# Values estimated by a neural network for known or invented materials (not first-principles results)

Crystal & Symmetry & System & Method & Remark & Result \\
\hline
Cr13Ru16 & I-43m & (111) surface & ML-r2SCAN meta-GGA & - & work function φ 4.29 eV \\
TiOS & I4/m & - & ML-r2SCAN+rVV10 & - & modulus of rigidity (G) 33.1 GPa \\
HgMnSe2 & Pna21 & Li on Mn's site & ML-r2SCAN with HSE06 band edges & further charges may be stable & charge-state transition level (0/-) referenced to the VBM 0.12 eV \\
BAl$_{7}$O$_{12}$ & R$\bar{3}$ & (10$\bar{1}$1) surface plane, from the bulk band edges & ML-r2SCAN meta-GGA & - & ionisation energy 7.97 eV \\
CuZn$_{2}$InSe$_{4}$ & I$\bar{4}$2m & iodine atom occupying a selenium lattice site (I$_{Se}$) & an ML model of the study of a defect (r2SCAN, against HSE06's band edges) & further charges may be stable & defect formation energy for a midgap Fermi level, minimized over the allowed atomic chemical potentials 0.90 eV \\
BaMg$_{8}$Cd$_{7}$Te$_{4}$Se$_{12}$ & P1 & (01$\bar{1}$) surface plane & ML-r2SCAN meta-GGA & - & specific surface energy 0.38 J/m^2 \\
amorphous Al$_{0.41}$P$_{0.36}$Mg$_{0.23}$O$_{1.06}$N$_{0.46}$ & - & - & ML-r2SCAN meta-GGA & a learned potential made the glass & static dielectric constant ε$_{0}$ 8.0 \\
C$_{15}$H$_{19}$ClN$_{2}$OMo & P$\bar{1}$ & - & ML-r2SCAN+rVV10 & - & predicted energy band gap 2.41 eV \\
niobium(110)/zircon-type zirconium silicate (101) interface & - & - & ML-r2SCAN+rVV10 & this method failed a lab check & ideal work of separation 1.81 J/m^2 \\
Ti$_{47}$VGe$_{47}$Si & Pm & - & ML-r2SCAN meta-GGA & - & formation energy per atom -0.63 eV atom⁻¹ \\
C$_{5}$H$_{5}$ClO$_{2}$ & P2$_{1}$/c & - & ML-r2SCAN+rVV10 & - & m$_{h}$ 6.1 m_e \\
bilayer of CdBr$_{2}$ & - & - & ML-r2SCAN+rVV10 & this method failed a lab check & W$_{sep}$ 0.185 J/m^2 \\